Rough figures, taken from calculations and perturbed at random.

We consider Mg on B's site next to Mg on B's site in h-BN (P63/mmc) (remark: Mg_B–Mg_B can rearrange into a lower defect), for which the approximate HSE binding energy of the complex (neutral defects, positive if bound) is about 2.67 eV.
The separation work for ZnF2 (100) deposited on BP (110), according to approximate r²SCAN+rVV10, is about 3.0 J/m^2.
Note on Va_Al-mediated Sc_Al diffusion in AlN (-3 charge state): migration barrier ΔEm in all three dimensions (upper limit) with approximate r²SCAN is about 2.87 eV.
The predicted diffusion barrier in the (0 1 0) plane (upper limit) for Y migration by the vacancy mechanism in HfO2 (Pca21, polar orthorhombic, on Hf's site, paired with a vacancy of Hf, charge -5) (remark: The r2SCAN search in the smaller supercell gave a path whose top lies 0.7 eV above this path's highest saddle in that same cell; The guest and the vacancy have formal charges of one sign, so they may repel, and be kept together only by the definition), using approximate r²SCAN, is about 2.55 eV.
Modelling N hopping between interstitial positions in YOF (R-3m, rhombohedral, -3 charge state) (remark: In r2SCAN a form with the displaced host atom further from the guest, or the host further rearranged, lies up to 0.5 eV below the lowest compact form; In r2SCAN the search met a form with two or more host atoms on other elements' sites, 1.3 eV under the path's top) with approximate r²SCAN, one finds that the migration barrier in the (0 0 1) plane is about 2.38 eV.
The approximate r²SCAN+rVV10 result for the separation work of P-3m1 Ge2Sb2Te5(0001) on Pna21 ZnSiN2(010) is 0.7 J/m^2.
The approximate r²SCAN lowest calculated energy vs. the NN pair (charge -1, separation 5.68 Å) for Ga on Ge's site next to a vacancy of Ge in diamond-cubic Ge (Fd-3m) is about 0.12 eV.
In the approximate HSE06+SOC description of the junction between In0.75Ga0.25As0.1875P0.8125 and InxAl1−xP (x = 0.75) (substrate: In0.5Ga0.5P(001)), the valence band offset Ev(In0.75Ga0.25As0.1875P0.8125) − Ev(In0.75Al0.25P) is about 0.4 eV.
Our approximate HSE estimate of the binding energy of the complex (neutral defects, positive if bound) for F at an interstitial site paired with Al replacing Ga in ZnGaInO4 (P2/m, ordered arrangement of the alloy atoms) (remark: Al_Ga–F_i can rearrange into a lower defect; F_i can rearrange into a lower defect) is about -0.21 eV.
Next is Va_Ti-mediated Ag_Ti diffusion in Ti (P63/mmc, hcp), where approximate r²SCAN puts the peak energy of the highest guest-atom jump at about 0.72 eV.
Question: For C hopping between interstitial positions in AlN (+2 charge state), what is the migration barrier in the (0 0 1) plane in approximate r²SCAN? Answer: 1.20 eV.
Note on antimony incorporated interstitially in an amorphous Ti0.62(Si,Ge)0.38 film contacting Si0.5Ge0.5 (site 3 of sample 4, with 4 titanium, 1 germanium and 3 silicon neighbors): segregation energy with respect to a bulk site with approximate r²SCAN (VASP, relaxed) is about -1.5 eV.
